Machine-learning estimates, not calculations

At the estimated r²SCAN+rVV10 level, the Ir(001)/rutile-type ZnF$_{2}$(100) interface (remark: this method has passed no lab check, and failed one on pairs that react) shows a work of separation W$_{sep}$ of 0.86 J/m^2. At the estimated r²SCAN+rVV10 level, P6/mmm MgB2(0001) on Pnma Ir2Si(001) shows a work of separation W$_{sep}$ of 3.88 J/m^2. At the estimated r²SCAN+rVV10 level, a TiAl(110) [P4/mmm]/SrTiO$_{3}$(100) [Pm$\bar{3}$m] stack (remark: this method failed a lab check: work of separation) shows a work of separation W$_{sep}$ of 2.38 J/m^2. At the estimated r²SCAN+rVV10 level, an AuZn(110) [Pm$\bar{3}$m]/YGe(001) [Cmcm] stack shows a work of separation W$_{sep}$ of 2.06 J/m^2. According to estimated r²SCAN+rVV10, a Ti$_{2}$AlC(0001) [P6$_{3}$/mmc]/HfSi(210) [Pnma] stack has a work of separation W$_{sep}$ of 3.74 J/m^2. According to estimated r²SCAN+rVV10, Fm-3m Rh(110) on C2/c GdNbO4(010) (remark: this method failed a lab check: work of separation) has a work of separation W$_{sep}$ of 1.16 J/m^2. At the estimated r²SCAN+rVV10 level, a Si$_{3}$Ge(110) [P$\bar{4}$m2] [diamond structure (100)]/CaZrO$_{3}$(001) [Pnma] stack shows a work of separation W$_{sep}$ of 1.23 J/m^2. According to estimated r²SCAN+rVV10, a V$_{3}$Sb(110) [Pm$\bar{3}$n]/Pt$_{2}$B(0001) [P6$_{3}$/mmc] stack has a work of separation W$_{sep}$ of 5.14 J/m^2. At the estimated r²SCAN+rVV10 level, a TlErS$_{2}$(0001) [R$\bar{3}$m]/Ca$_{2}$SnO$_{4}$(010) [Pbam] stack shows a work of separation W$_{sep}$ of 0.47 J/m^2. According to estimated r²SCAN+rVV10, an InP(111)B [F$\bar{4}$3m]/BaSe$_{3}$(100) [P$\bar{4}$2$_{1}$m] stack has a work of separation W$_{sep}$ of 1.3 J/m^2. At the estimated r²SCAN+rVV10 level, a Pd$_{4}$S(001) [P$\bar{4}$2$_{1}$c]/Nb$_{3}$Te(100) [Pm$\bar{3}$n] stack shows a work of separation W$_{sep}$ of 4.7 J/m^2. At the estimated r²SCAN+rVV10 level, a Mo$_{2}$N(101) [I4$_{1}$/amd]/Mo(110) [Im$\bar{3}$m] stack shows a work of separation W$_{sep}$ of 5.22 J/m^2.